Q: What does ML-hybrid DFT (HSE06) give for La3NiGaS7 in P63?
A: The electronic permittivity is 6.23.

Q: What does ML-r2SCAN+rVV10 with HSE06 band edges give for monolayer GeSe on Pt(111) (remark: this method failed a lab check)?
A: The electron barrier is 1.04 eV.

Q: What does ML-DFT (r2SCAN) give for glassy Si-Al-O-N (cation ratio Si:Al = 69:31, N/(N+O) = 0.24) (remark: a learned potential made the glass)?
A: The static dielectric constant is 6.12.

Q: What does ML-DFT (r2SCAN) give for barium titanium lead oxide (Ba3Ti3PbO10) in C2, #5?
A: The mean lattice thermal conductivity with one isotope of each element at 300 K by the Boltzmann equation in r2SCAN is 2.16 W/(m K).

Task: estimate the ML-DFT (r2SCAN) result for Tl3NbO4 in C2/m.
Answer: mean electron mass 0.61 electron masses

Q: What does ML-r2SCAN+D4 give for hafnium selenide (Hf2Se13) in C2/m, #12?
A: The shear modulus is 11.5 GPa.

Q: What does ML-r2SCAN+U give for Ca3MnCu5TeO13 in P-1, #2?
A: The mean electron mass is 3.9 electron masses.

Q: What does ML-DFT (r2SCAN) give for the (010) surface of Co3Te16IrPt16 in Pbcm?
A: The work function is 4.78 eV.

Q: What does ML-r2SCAN with HSE06 band edges give for the point defect Nb_Hf in silver hafnium fluoride (Ag3HfF7) in Cm, #8 (at the chemical potential limit most favorable to the defect) (remark: further charges may be stable)?
A: The formation energy with Fermi level in mid gap is 1.34 eV.

Q: What does ML-DFT (r2SCAN) give for titanium molybdenum vanadium carbide (Ti7Mo8VC16) in Pmm2, #25?
A: The shear modulus is 223 GPa.

Q: What does ML-DFT (r2SCAN) give for zirconium nickel aluminum carbide (Zr3NiAl2C) in Fd-3m, #227?
A: The energy of formation is -0.76 eV per atom.

Q: What does ML-DFT (r2SCAN) give for the (10-10) face of zinc hafnium nitride (ZnHf4N3) in P6_3/mmc, #194?
A: The surface energy is 1.86 J/m².